Estimates from a network trained on simulations for real and hypothetical materials (not first-principles results).

When Cs3CdNi2F9 [P-3m1] is calculated with ML-r2SCAN+U, the splitting between the top valence band and the next same-spin band is 0.000 eV.

When OPdAs2 [P4/nmm] is calculated with ML-DFT (r2SCAN), the ε2^inter(1 eV) is 22.3.

We ran ML-DFT (r2SCAN) on HgAgPd2 [P4/mmm, no. 123] and found that its dip reflectivity R_dip is 48.0 %.

We ran ML-r2SCAN+rVV10 with HSE06 band edges on a film of P-3m1 HfS2(0001) on P63mc MgTe(10-10) and found that its ΔEc (HfS2 relative to MgTe) is -2.35 eV.